Machine-learning estimates (not calculations).

| crystal | symmetry | theory | result |
|---|---|---|---|
| Cr$_2$AlTe(0001) | P6$_3$/mmc, No. 194 | ML-PBEsol | surface formation energy 0.53 J/m² |
| LiPd$_2$Te$_6$ | Pbca, No. 61 | ML-r2SCAN+rVV10 | estimated E$_g$ 0.00 eV |